Output of a DFT surrogate for materials that may not exist (not first-principles results)

Ba$_3$SiO in No. 62, oxygen on the silicon site; ML-HSE06 (remark: further charges may be stable); charge-state transition level (0/+) referenced to the VBM 0.35 eV
BiScSe$_3$ in No. 11, selenium on the scandium site; ML-DD-RSH-CAM (remark: further charges may be stable); charge-state transition level (0/+) referenced to the VBM 0.51 eV
Cu$_2$CdSnTeSe$_3$ in No. 8, phosphorus-for-tin substitution; ML-r2SCAN+rVV10 with HSE06 band edges (remark: further charges may be stable); charge-state transition level (0/+) referenced to the VBM 0.59 eV
Mg5CdO6 in C2/m, interstitial O; ML-r2SCAN with HSE06 band edges (remark: further charges may be stable); charge-state transition level (0/+) referenced to the VBM 0.56 eV
Ba$_2$CaIn$_2$P$_4$ in No. 12, phosphorus monovacancy; ML-DD-RSH-CAM (remark: further charges may be stable); charge-state transition level (0/+) referenced to the VBM 1.05 eV
MgTaO$_3$ in No. 62, magnesium monovacancy; ML-DD-RSH-CAM (remark: further charges may be stable); charge-state transition level (0/+) referenced to the VBM 0.42 eV
CaSc$_2$S$_4$ in No. 62, lanthanum-for-calcium substitution; ML-r2SCAN with HSE06 band edges (remark: further charges may be stable); charge-state transition level (0/+) referenced to the VBM 2.24 eV
ScGa$_3$GeC$_3$ in No. 194, vanadium-for-scandium substitution; ML-r2SCAN with HSE06 band edges (remark: further charges may be stable); charge-state transition level (0/+) referenced to the VBM 0.12 eV
CuVO$_2$ in No. 194, vanadium on the copper site; ML-r2SCAN with HSE06 band edges (remark: further charges may be stable); charge-state transition level (0/+) referenced to the VBM 1.26 eV
Zn$_4$BeS$_5$ in No. 119, phosphorus-for-sulfur substitution; ML-r2SCAN with HSE06 band edges (remark: further charges may be stable); charge-state transition level (0/+) referenced to the VBM 0.46 eV
AgAsTeO6 in P-31c, Sr on Ag's site; ML-r2SCAN with HSE06 band edges (remark: further charges may be stable); charge-state transition level (0/+) referenced to the VBM 2.11 eV
BaGaAlTe4 in P4/nbm, Y on Ba's site; ML-HSE06 (remark: further charges may be stable); charge-state transition level (0/+) referenced to the VBM 1.66 eV
yttrium orthotantalate in No. 15, tungsten-for-tantalum substitution; ML-HSE06 (remark: further charges may be stable); charge-state transition level (0/+) referenced to the VBM 3.81 eV
BeHgSi$_2$As$_4$ in No. 82, phosphorus-for-silicon substitution; ML-HSE06 (remark: further charges may be stable); charge-state transition level (0/+) referenced to the VBM 1.32 eV
tin(IV) sulfide in No. 166, antimony-for-tin substitution; ML-DD-RSH-CAM (remark: further charges may be stable); charge-state transition level (0/+) referenced to the VBM 1.75 eV
Ba$_2$CrUS$_6$ in No. 12, thallium interstitial; ML-DD-RSH-CAM (remark: further charges may be stable); charge-state transition level (0/+) referenced to the VBM 1.61 eV
NaCdGeAs$_2$ in No. 2, arsenic on the germanium site; ML-HSE06 (remark: further charges may be stable); charge-state transition level (0/+) referenced to the VBM 0.88 eV
In7AlP8 in F-43m, Pd on P's site; ML-HSE06 (remark: further charges may be stable); charge-state transition level (0/+) referenced to the VBM 0.59 eV
CdZnTe$_2$ in No. 8, aluminum-for-zinc substitution; ML-HSE06 (remark: further charges may be stable); charge-state transition level (0/+) referenced to the VBM 1.83 eV
BaZnAsF in No. 129, cerium-for-barium substitution; ML-r2SCAN with HSE06 band edges (remark: further charges may be stable); charge-state transition level (0/+) referenced to the VBM 0.95 eV
ZnSiAs2 in P21, interstitial Zn; ML-HSE06 (remark: further charges may be stable); charge-state transition level (0/+) referenced to the VBM 0.99 eV
TiO2 in P42/mnm, interstitial H; ML-r2SCAN with HSE06 band edges (remark: further charges may be stable); charge-state transition level (0/+) referenced to the VBM 3.24 eV
grossular (Ca$_3$Al$_2$Si$_3$O$_{12}$), manganese-for-calcium substitution; ML-r2SCAN with HSE06 band edges (remark: further charges may be stable); charge-state transition level (0/+) referenced to the VBM 2.03 eV
ZnGaON in No. 29, carbon-for-oxygen substitution; ML-HSE06 (remark: further charges may be stable); charge-state transition level (0/+) referenced to the VBM 0.83 eV
InAlSb$_2$ in No. 160, cobalt-for-aluminum substitution; ML-r2SCAN+rVV10 with HSE06 band edges (remark: further charges may be stable); charge-state transition level (0/+) referenced to the VBM 0.01 eV
NaLi2ErO3 in P21/c, Na on Li's site; ML-HSE06 (remark: further charges may be stable; 4f levels left out); charge-state transition level (0/+) referenced to the VBM 0.71 eV
AlZnLa$_{3}$S$_{7}$ in P6$_{3}$, hexagonal, $\mathrm{In_{Zn}}$; ML-HSE06 (remark: further charges may be stable); charge-state transition level (0/+) referenced to the VBM 2.33 eV
scandium sesquisulfide in No. 70, interstitial scandium; ML-r2SCAN+rVV10 with HSE06 band edges (remark: further charges may be stable); charge-state transition level (0/+) referenced to the VBM 1.96 eV
InSiTe in No. 166, antimony-for-tellurium substitution; ML-HSE06 (remark: further charges may be stable); charge-state transition level (0/+) referenced to the VBM 0.01 eV
CdGaON in No. 29, nickel-for-gallium substitution; ML-HSE06 (remark: further charges may be stable); charge-state transition level (0/+) referenced to the VBM 0.33 eV
Ga$_3$AlO$_6$ in No. 2, silicon-for-aluminum substitution; ML-HSE06 (remark: further charges may be stable); charge-state transition level (0/+) referenced to the VBM 4.67 eV
CdC4N2H4Cl2 in C2/m, Se on Cl's site; ML-r2SCAN+rVV10 with HSE06 band edges (remark: further charges may be stable); charge-state transition level (0/+) referenced to the VBM 1.54 eV